Predictions of a model fitted to DFT for known or invented materials (not calculations):

ML-r2SCAN+rVV10 with HSE06 band edges predicts that an Ag (111)/Al₂SiO₅ (001) stack has a ΦBn of 3.6 eV. ML-r2SCAN predicts that CoGaTe₃ (C2/c) has an average linear thermal expansivity at T = 300 K of 11 ppm/K. ML-r2SCAN with HSE06's shift gives amorphous Ti68Ta17Al15 oxynitride with 19% N (remark: a learned potential made the glass; this method failed a lab check) a predicted Tauc optical gap of 3.5 eV. ML-HSE06+D3 predicts that a neutral vacant tellurium site in ZnSnTe₃ (P2₁/m) (Te-rich) has a formation energy E_f of 1.0 eV.